Surrogate-model predictions

formula, symmetry, system, functional, migration barrier [eV]
zircon-type ZrSiO4, -, "diffusion of the C(O)-V(O) complex, -2 charge state", ML-estimated HSE06, 4
SiC, P63mc, "Re migration by the vacancy mechanism, 4H, on C's site, paired with a vacancy of C, charge +2", estimated r²SCAN, 4.96
zinc blende boron nitride, -, "migration of the Ba interstitial, +2 charge state", ML-r²SCAN, 2.38
β-gallium sesquioxide, -, "migration of the Ta interstitial, +4 charge state", surrogate r²SCAN, 1.46